Estimates for ideal, clean interfaces

Task: estimate the surrogate r2SCAN+rVV10 result for Ta$_2$C(10$\bar{1}$0) deposited on InSbS$_3$(001) (remark: this method failed a lab check: work of separation).
Answer: work of separation 3.6 J/m²

Task: estimate the surrogate r2SCAN+rVV10 result for P213 CoSi(100) on P-3m1 CaMg2N2(10-11) (remark: this method failed a lab check: work of separation).
Answer: work of separation 1.38 J/m²

Q: What does surrogate r2SCAN+rVV10 give for P6/mmm LaCu2(0001) on P4/mmm NbIr(101)?
A: The work of separation is 3.25 J/m².

Task: estimate the surrogate r2SCAN+rVV10 result for Pt$_3$Si(10$\bar{1}$) deposited on Xe(111) (remark: this method failed a lab check: work of separation).
Answer: work of separation 0.28 J/m²

Task: estimate the surrogate r2SCAN+rVV10 result for NbIr(110) deposited on AgLaOS(102) (remark: this method failed a lab check: work of separation).
Answer: work of separation 2.39 J/m²

Q: What does surrogate r2SCAN+rVV10 give for NiAl(110) deposited on RuB$_2$(100)?
A: The work of separation is 3.73 J/m².

Task: estimate the surrogate r2SCAN+rVV10 result for ScS(100) deposited on Cd(0001).
Answer: work of separation 0.72 J/m²

Task: estimate the surrogate r2SCAN+rVV10 result for Pd$_3$Sn(100) deposited on YMg(100).
Answer: work of separation 4.03 J/m²

Q: What does surrogate r2SCAN+rVV10 give for SrTl(100) deposited on CoCr$_2$O$_4$(100) (remark: this method failed a lab check: work of separation)?
A: The work of separation is 3.11 J/m².

Task: estimate the surrogate r2SCAN+rVV10 result for Ho(0001) deposited on Ir$_2$Si(010).
Answer: work of separation 4.37 J/m²

Task: estimate the surrogate r2SCAN+rVV10 result for Pt$_2$Si(112) deposited on ThNi$_2$(10$\bar{1}$0).
Answer: work of separation 4.05 J/m²

Q: What does surrogate r2SCAN+rVV10 give for Os(0001)/CrB-type VB(101) (remark: this method has passed no lab check, and failed one on pairs that react)?
A: The work of separation is 4.72 J/m².

Task: estimate the surrogate r2SCAN+rVV10 result for PtIn$_2$(111) deposited on CdTe(111)A (remark: this method failed a lab check: work of separation).
Answer: work of separation 0.89 J/m²

Task: estimate the surrogate r2SCAN+rVV10 result for Pd$_2$B(101) deposited on ZrIr$_3$(110).
Answer: work of separation 4.53 J/m²

Q: What does surrogate r2SCAN+rVV10 give for YbIn(110) deposited on FePt(100)?
A: The work of separation is 3.26 J/m².

Task: estimate the surrogate r2SCAN+rVV10 result for Nd$_2$O$_2$Se(0001) deposited on CaAgP(0001).
Answer: work of separation 0.89 J/m²